| crystal | symmetry | method | result |
|---|---|---|---|
| InOF-1 (C16H8In2O10) | - | ML-r²SCAN+rVV10 shifted to the HSE06 gap | Vd 24.1 |
| orthorhombic Pb2Sb2S5 | Pnma | ML-r²SCAN+rVV10 shifted to the HSE06 gap | Vd 5.64 |
| trigonal Pd3Bi2S6 | P-3m1 | ML-r²SCAN shifted to the HSE06 gap | absorption threshold for vertical transitions at α = 10 μm⁻¹ 1.76 eV |
| tetragonal CrMg2SbO6 | I4/m | ML-r²SCAN+U shifted to the HSE06 gap | Vd 37.3 |
| tetragonal Co6AlNi | P4/mmm | ML-r²SCAN | Debye velocity 3.52 km s⁻¹ |
| tetragonal Ca2Te7GaP3 | I-4m2 | ML-r²SCAN | ε″ (interband, 0.5 eV) 8.2 |
| tetragonal AlAg3Mg4 | P4/mmm | ML-r²SCAN | reflectance at a wavelength of 550 nm 82.7 % |
| triclinic Be10Lu6Te4N4O9 | P-1 | ML-r²SCAN | effective mass of holes in the c direction 3.5 m₀ |